Properties predicted by machine learning for known or invented materials (not calculations)

NaEuAg15Al7B8O32 [#1]
functional: ML-DFT-r2SCAN
bulk modulus K: 134 GPa

Hg3Se2Te [#9]
functional: ML-r2SCAN+rVV10
remark: without LO-TO splitting
maximum zone-center phonon frequency (no LO-TO splitting): 178 cm⁻¹

RbLaO2 (0001) (R-3m) on BaSnO3 (100) (Pm-3m)
functional: ML-r2SCAN+rVV10 with HSE06 band edges
valence-band offset (RbLaO2 minus BaSnO3): 2.0 eV

Sr7Cu8MgO16 [P-1]
functional: ML-DFT-HSE06
electronic dielectric constant: 4.7

(110) C10H16 surface [#114], from the bulk band edges
functional: ML-DFT-HSE06
E_vac − E_VBM: 6.5 eV

KCdMoPdF9 [#111]
functional: ML-r2SCAN+U
hole mass: 8 m₀

(10-10) Ta8S3 surface [#165]
functional: ML-r2SCAN+D4
surface formation energy: 1.8 J/m^2

DyH2 (110) (Fm-3m)/Sr2Si (100) (Pnma)
functional: ML-r2SCAN+rVV10 with HSE06 band edges
remark: this method failed a lab check; 4f levels left out
Schottky barrier to the conduction band: 0.1 eV

MgCd2Se3 [#9], Cd interstitial, defect formation energy minimized over growth conditions
functional: ML-r2SCAN+rVV10 with HSE06 band edges
remark: further charges may be stable
formation energy with the Fermi level at midgap: 0.9 eV

(100) MnNi2 surface [#139]
functional: ML-DFT-r2SCAN
E_vac − E_F: 4.1 eV

β-Ga2O3 (001) contacted by RuAl
functional: ML-DFT-r2SCAN
interfacial energy γ: 0.0 J/m^2

CdS (10-10) contacted by MoNi4
functional: ML-r2SCAN with HSE06 band edges
remark: this method failed a lab check
Schottky barrier to the conduction band: 0.2 eV

La2TiO5 (001) (Pnma) on FeSi (100) (P2_13)
functional: ML-r2SCAN+rVV10 with HSE06 band edges
valence-band offset (La2TiO5 minus FeSi): -2.7 eV

Sr2Y2Se5 [#55]
functional: ML-DFT-r2SCAN
shear modulus: 26 GPa

BaErCuS3 [#63]
functional: ML-DFT-r2SCAN
hole mass: 1.0 m₀

Rh(111) on C(001) (diamond structure)
functional: ML-r2SCAN+rVV10 with HSE06 band edges
Schottky barrier to the conduction band: 4.5 eV